ML-DFT-r2SCAN predicts that BaSr2In12 (C2/m) has an energy of formation of -0.38 eV/atom.

ML-r2SCAN+rVV10 predicts that amorphous (Y₂O₃)₀.₂₇₇(TiO₂)₀.₅₄(Al₂O₃)₀.₁₈₂ (remark: a learned potential made the glass) has a density of 4.31 g/cm³.

ML-DFT-r2SCAN gives Co₃Ga₉Y₂ (Cmcm, No. 63) (remark: without LO-TO splitting) a top optical phonon of 271 cm-1.

ML-r2SCAN+rVV10 gives the (110) surface of Cu2MgSnTe3S (Cm) a surface energy of 0.54 J/m2.

ML-r2SCAN+rVV10 gives Cl₃GeH₄Li (Pna2₁, No. 33) a bulk modulus of 11.1 GPa.

ML-r2SCAN+rVV10 gives the Ru (101̄0)/single-layer GaSe contact a unrelaxed work of separation of 1.25 J/m².

ML-r2SCAN+rVV10 with HSE06 band edges gives a rhombohedral CuAlO₂ (011̄2)/MgAl₂O₄ (110) heterostructure a valence offset (film less substrate) of 2.50 eV.

ML-DFT-r2SCAN gives Al₁₅BCo₁₆ (Fm3̄m, No. 225) a phonon-limited resistivity at 300 K of 8.7 μΩ cm.

ML-r2SCAN with HSE06's shift gives amorphous (SiO₂)₀.₅₅(SrO)₀.₃₈(MgO)₀.₀₇ (remark: a learned potential made the glass; this method failed a lab check) a predicted Tauc gap of 6.07 eV.

ML-DFT-r2SCAN predicts that an amorphous SiO₂–HfO₂ dielectric stack whose Ga–Sc–O interlayer contains 10.9×10¹⁴ cations per square centimetre (50% Ga and 50% Sc) (remark: a learned potential made the glass; this method failed a lab check; the HfO2 is largely crystalline) has a threshold shift of -0.034 V.

ML-r2SCAN with HSE06 band edges predicts that a ZrZn/c-BN (110) stack (remark: this method failed a lab check) has an electron barrier of 3.15 eV.

an ML model of the study of a defect (r2SCAN, against HSE06's band edges) gives interstitial gold in GeO₄Zr (P6₃mc, No. 186) (remark: further charges may be stable) a defect's formation energy in mid-gap, under the growth that favours it of 3.59 eV.